README: all listed values are machine-learned estimates of what the stated method would give and should not be cited as calculations or measurements. Some random noise has been added.

The table lists the ML-predicted r2SCAN dopant segregation energy (positive if the dopant prefers the semiconductor interior to every interface site) for the As_Ge substitutional defect at the interface of Ge(110) with an overlayer of CoSi2 (fluorite type) (remark: an idealized interface) as -1.00 eV.
Question: For the 1NN complex of an interstitial N atom with a vacancy left by a missing Si atom in SiGe, ordered as zinc blende (the real alloy is random), what is the neutral-pair binding energy (positive when the pair is more stable than its separate neutral parts) in ML-predicted HSE06? Answer: 2.53 eV.
With the ML-predicted HSE06 functional, the pair dissociation energy (energy needed to split the neutral pair into isolated neutral defects) for an interstitial Mo atom as a nearest neighbour of a single S atom replacing F in CaF2 works out to 6.3 eV.
In ML-predicted r2SCAN, the solute segregation energy (energy with the dopant at its preferred interface site less that with it in the semiconductor) associated with an interstitial W atom placed at the amorphous La2O3-on-Si(001) interface (remark: an idealized interface; a learned potential made the glass) is 0.4 eV.
